Task: estimate the ML-r2SCAN result for hexagonal Ti4GaAlN2 in P-6m2, #187.
Answer: imaginary dielectric function ε2 (interband only) at 0.75 eV 34

Q: What does ML-r²SCAN+rVV10 give for rhombohedral As2S3 (arsenic trisulfide) in R-3m, #166?
A: The electron effective mass along c is 1.3 m₀.

Q: What does ML-r2SCAN give for tetragonal MgPt5In2 in I4/mmm, #139?
A: The Poisson's coefficient ν is 0.34.

Q: What does ML-r²SCAN+rVV10 give for Ru(0001) on Ti-ended Ti2AlN(0001) (211 MAX structure) (remark: this method failed a lab check)?
A: The work of adhesion (lesser of the work of separation and twice the metal surface energy) is 6 J m⁻².

Task: estimate the ML-r2SCAN result for hexagonal Ba3Te2O9 in P63/mmc, #194 (at 300 K).
Answer: frequency below which phonons contribute 90% of κL 277 cm^-1

Q: What does ML-r2SCAN give for LaNiSi in P213?
A: The ε2 at 633 nm is 22.

Q: What does ML-r²SCAN+rVV10 shifted to the HSE06 gap give for monoclinic CdAtBr2 in C2/m, #12?
A: The ideal PCE at 0.5 μm absorber thickness (direct transitions only) is 10 %.

Q: What does ML-r2SCAN give for tetragonal Nb2MgGa in P42/mmc, #131?
A: The volume-specific absorption cross-section σ_abs/V of a small sphere in H₂O (700–1350 nm) is 4.8 μm²/μm³.

Q: What does ML-r2SCAN give for cubic Cs2Hg3Sn2 in I213, #199?
A: The effective mass of the electron polaron is 0.7 m₀.

Q: What does ML-r2SCAN give for orthorhombic AlCu2Ni3W in Cmmm, #65?
A: The net magnetization is 0.04 T.

Task: estimate the ML-r2SCAN result for trigonal NaDy(SO4)2·H2O in P3121, #152.
Answer: effective longitudinal optical phonon frequency 52 meV

Task: estimate the ML-r²SCAN+U result for a (11-20)-oriented surface of rhombohedral KSb5O12 in R3m, #160.
Answer: estimated band gap at the surface 1.4 eV

Q: What does ML-r2SCAN give for cubic ScIrCuGa in F-43m, #216?
A: The degree of spin polarization of the current is 9 %.

Task: estimate the ML-r2SCAN result for tetragonal InRhSbF in P4/nmm, #129.
Answer: Young's modulus 61 GPa

Q: What does ML-r2SCAN give for hexagonal KIGa2O4 in P-6m2, #187?
A: The stiffness matrix element C11 is 221 GPa.

Q: What does ML-r²SCAN+rVV10 give for orthorhombic La3YSe2 in Immm, #71?
A: The ρ × λ (best axis) is 16 ×10⁻¹⁶ Ω m².